Surrogate-model predictions

SiC, vacancy-mediated Zr_Si (V_Si partner) in the +1 charge state, 3C by surrogate r2SCAN => migration barrier 5.9 eV